* Ca(001) on Y2SiO5(001) (X2 oxyorthosilicate structure): ML-r2SCAN+rVV10 (remark: this method failed a lab check) work of separation 1.10 J/m²
* W (110) coating on ZrO2 (101) (tetragonal zirconia structure): ML-r2SCAN+rVV10 (remark: this method failed a lab check) work of separation 1.89 J/m²
* TiAl (101) coating on Mo-terminated SrMoO3 (001) (cubic perovskite type): ML-r2SCAN+rVV10 (remark: this method failed a lab check) work of separation 2.82 J/m²
* Bi(0001) on LiYF4(112) (scheelite structure): ML-r2SCAN+rVV10 (remark: this method failed a lab check) work of separation 0.20 J/m²
* Au (111) coating on Mg-terminated KMgF3 (001) (cubic perovskite type): ML-r2SCAN+rVV10 (remark: this method failed a lab check) work of separation 0.48 J/m²
* K (110) coating on Pd2Si (11−21) (Fe2P type): ML-r2SCAN+rVV10 (remark: this method failed a lab check) work of separation 1.28 J/m²
* Sn(100) on BaO(001) (rock salt structure): ML-r2SCAN+rVV10 (remark: this method failed a lab check) work of separation 0.72 J/m²
* CuAu(101) on HfO2(111) (baddeleyite structure): ML-r2SCAN+rVV10 (remark: this method failed a lab check) work of separation 0.87 J/m²
* Ir (111) coating on Li3PO4 (110) (lithiophosphate type): ML-r2SCAN+rVV10 (remark: this method failed a lab check) work of separation 0.65 J/m²
* Sr(111) on Al-ended V2AlC(0001) (211 MAX structure): ML-r2SCAN+rVV10 (remark: this method failed a lab check) work of separation 1.57 J/m²
* AgMg (110) coating on Ta2O5 (110) (B-type pentoxide type): ML-r2SCAN+rVV10 (remark: this method failed a lab check) work of separation 1.22 J/m²
* Pb (001) coating on Zr-terminated ZrB2 (0001) (aluminium diboride type): ML-r2SCAN+rVV10 (remark: this method failed a lab check) work of separation 2.54 J/m²
* Pt3Sn (111) coating on La2SiO5 (100) (X1 oxyorthosilicate type): ML-r2SCAN+rVV10 (remark: this method failed a lab check) work of separation 1.08 J/m²
* Pd (001) coating on Mo-terminated Mo3Si (110) (A15 type): ML-r2SCAN+rVV10 (remark: this method failed a lab check) work of separation 4.89 J/m²
* Sb (0001) coating on TaC (001) (rock salt type): ML-r2SCAN+rVV10 (remark: this method failed a lab check) work of separation 0.72 J/m²
* Nb(110) on Si-ended RuSi(111) (caesium chloride structure): ML-r2SCAN+rVV10 (remark: this method failed a lab check) work of separation 4.18 J/m²
* Cd(0001) on Si2N2O(010) (sinoite structure): ML-r2SCAN+rVV10 (remark: this method failed a lab check) work of separation 1.02 J/m²
* Rh (111) coating on HfSi2 (111) (C49 type): ML-r2SCAN+rVV10 (remark: this method failed a lab check) work of separation 4.62 J/m²
* Sb (0001) coating on Ti2N (101) (anti-rutile type): ML-r2SCAN+rVV10 (remark: this method failed a lab check) work of separation 1.94 J/m²
* Ir (111) coating on Al-terminated V2AlC (0001) (211 MAX type): ML-r2SCAN+rVV10 (remark: this method failed a lab check) work of separation 4.94 J/m²
* Cr (110) coating on Mo2N (101) (anti-anatase type): ML-r2SCAN+rVV10 (remark: this method failed a lab check) work of separation 4.11 J/m²
* Ga (010) coating on SnO2-terminated BaSnO3 (001) (cubic perovskite type): ML-r2SCAN+rVV10 (remark: this method failed a lab check) work of separation 1.51 J/m²
* Pd(001) on AlN(10−10) (wurtzite structure): ML-r2SCAN+rVV10 (remark: this method failed a lab check) work of separation 2.68 J/m²
* Pt (111) coating on B-terminated ScB2 (11−21) (aluminium diboride type): ML-r2SCAN+rVV10 (remark: this method failed a lab check) work of separation 4.60 J/m²